Properties predicted by machine learning (not calculations).

[ML-r²SCAN] VFe4CoSi2 (space group R3m): shear modulus = 124 GPa
[ML-r²SCAN] orthorhombic ordered LuHf₀.₈Zr₁.₂As₃ (space group Fmmm): ħω_p = 4.12 eV
[ML-r²SCAN] Al₂O₃ with a PtTi overlayer (remark: a learned potential made the glass): unrelaxed W_sep = 2.73 J/m2
[ML-r²SCAN] non-crystalline W₇₀Bi₃₀ (remark: a learned potential made the glass): energy of formation from the elements = 0.54 eV atom⁻¹
[ML-HSE06] orthorhombic Hg₃BAs₂ (space group Immm): predicted energy gap = 0.00 eV
[ML-r2SCAN with HSE06 band edges] V₃Pd on top of Ge(110) (remark: this method failed a lab check): n-type Schottky barrier = 0.56 eV
[ML-r2SCAN+rVV10] C13H12N4O (space group P21): ΔH_f = -0.02 eV atom⁻¹
[ML-HSE06] trigonal Cu₃WSe₅ (space group P3̄m1): predicted energy gap = 0.00 eV